Machine-learning estimates for materials that may not exist (not simulated directly):

[ML-r2SCAN with HSE06's shift] amorphous 34.2B2O3-65.8WO3 (mol%) (remark: a learned potential made the glass; this method failed a lab check): predicted Tauc band gap = 4.23 eV
[ML-r2SCAN with HSE06's shift] amorphous B0.52La0.28Si0.2O0.767N0.555 (remark: a learned potential made the glass; this method failed a lab check): predicted Tauc band gap = 4.45 eV
[ML-r2SCAN with HSE06's shift] amorphous 35.1Al2O3-40.5SnO2-24.3MgO (mol%) (remark: a learned potential made the glass; this method failed a lab check): predicted Tauc band gap = 3.59 eV
[ML-r2SCAN with HSE06's shift] amorphous Al31Ge20As44Te5 (remark: a learned potential made the glass; this method failed a lab check): predicted Tauc band gap = 1.38 eV
[ML-r2SCAN with HSE06's shift] amorphous 82SnO2·18ZrO2 (remark: a learned potential made the glass; this method failed a lab check): predicted Tauc band gap = 2.80 eV
[ML-r2SCAN with HSE06's shift] amorphous Zr0.56La0.23Hf0.21O0.79N0.73 (remark: a learned potential made the glass; this method failed a lab check): predicted Tauc band gap = 3.08 eV
[ML-r2SCAN with HSE06's shift] amorphous Ti63Si23Al14 oxide (remark: a learned potential made the glass; this method failed a lab check): predicted Tauc band gap = 4.23 eV
[ML-r2SCAN with HSE06's shift] amorphous Zr19Sn6Te24Se51 (remark: a learned potential made the glass; this method failed a lab check): predicted Tauc band gap = 1.10 eV
[ML-r2SCAN with HSE06's shift] amorphous 47.7Ta2O5-43.8TiO2-8.6Al2O3 (mol%) (remark: a learned potential made the glass; this method failed a lab check): predicted Tauc band gap = 4.38 eV
[ML-r2SCAN with HSE06's shift] amorphous 81GeO2-19Al2O3 (mol%) (remark: a learned potential made the glass; this method failed a lab check): predicted Tauc band gap = 4.53 eV
[ML-r2SCAN with HSE06's shift] amorphous Hf0.47Zr0.4Al0.13O1.632N0.202 (remark: a learned potential made the glass; this method failed a lab check): predicted Tauc band gap = 4.15 eV
[ML-r2SCAN with HSE06's shift] amorphous Ge61Te39 (remark: a learned potential made the glass; this method failed a lab check): predicted Tauc band gap = 0.33 eV
[ML-r2SCAN with HSE06's shift] amorphous Bi83B17 oxide (remark: a learned potential made the glass; this method failed a lab check): predicted Tauc band gap = 3.18 eV
[ML-r2SCAN with HSE06's shift] amorphous Ge18Te20Se62 (remark: a learned potential made the glass; this method failed a lab check): predicted Tauc band gap = 1.28 eV
[ML-r2SCAN with HSE06's shift] amorphous Si24Sb7Te31Se38 (remark: a learned potential made the glass; this method failed a lab check): predicted Tauc band gap = 1.41 eV
[ML-r2SCAN with HSE06's shift] amorphous Al51Hf37Mg12 oxynitride with 18% N (remark: a learned potential made the glass; this method failed a lab check): predicted Tauc band gap = 4.48 eV